# Machine-learning estimates for materials that may not exist

We ran ML-r2SCAN with HSE06 band edges on Nb3Se4 on Si(110) (remark: this method failed a lab check) and found that its φBn is 0.37 eV.
When N_S in IrSbS in Pbca, no. 61 (in the growth environment that most promotes this defect) is calculated with ML-r2SCAN with HSE06 band edges (remark: further charges may be stable), the formation energy with the Fermi level at midgap is 3.09 eV.
When Pd4Cu3Al in I4/mmm, no. 139 is calculated with ML-DFT-r2SCAN, the G is 57 GPa.
When migration of the C vacancy in EuC2 in C2/c, no. 15 (path: the easiest) is calculated with ML-r2SCAN on a learned potential's paths, the migration barrier is 1.10 eV.
We ran ML-DFT-r2SCAN on RhSnF6 in P-1 and found that its valence-band hole effective mass is 9.6 m_0.
When H2SiTeO6 in P-31c, no. 163 is calculated with ML-DFT-r2SCAN, the static relative permittivity is 7.1.
We ran ML-DFT-r2SCAN on PdSn4 on BAs(110) and found that its specific interface energy γi is 1.03 J/m².
We ran ML-r2SCAN+U on CoTcF6 in P-31c, no. 163 (300 K) and found that its kL (no isotope scattering) is 5.4 W/m-K.
We ran ML-r2SCAN+rVV10 on Ag3AlSn in P21/m and found that its K0 is 90 GPa.
When ZnFe2TiO6 in R3, no. 146 is calculated with ML-DFT-r2SCAN, the K0 is 197 GPa.
We ran an ML model of a dielectric-dependent hybrid with spin–orbit coupling on the interface of β-Al0.5In0.25Ga1.25O3 with β-AlxIn1−xGaO3 (x = 0.75) (substrate: β-AlIn0.25Ga0.75O3(001)) (remark: this method failed a lab check) and found that its conduction-band offset (β-Al0.75In0.25GaO3 minus β-Al0.5In0.25Ga1.25O3) is 0.25 eV.
When migration of the Ca vacancy in Ca2TiGeO6 in Pnma, no. 62 (ion charge: 2, path: the easiest) is calculated with ML-HSE06 on a learned potential's paths, the migration barrier is 2.74 eV.